Machine-learning estimates, not calculations

Calculations on magnesium in place of one indium atom next to an extra, interstitial manganese atom in bixbyite In2O3 with ML-predicted HSE06 (remark: shallow levels aren't counted) yield a thermodynamic +2/+1 level above the valence band of 1.87 eV.
Calculations on the Na-on-Al substitution immediately neighbouring the Hf-on-Al substitution in rhombohedral LaAlO3 with ML-HSE06 yield a binding energy (positive if they attract) (between neutral defects) of 4.7 eV.
Calculations on interstitial Cu next to interstitial vanadium (V, which isn't a vacancy) in β-Ga2O3 [C2/m] with surrogate HSE06 yield a binding energy (positive if they attract) (Cu_i(+1) + vanadium_i(+2) → Cu_i–vanadium_i(+3)) of -0.4 eV.
With surrogate HSE06, we obtain for Al occupying one Si site immediately neighbouring Pd on the Si sublattice in Si-I a binding energy of the complex formed via Al_Si(-1) + Pd_Si(0) → Al_Si–Pd_Si(-1) of 0.58 eV.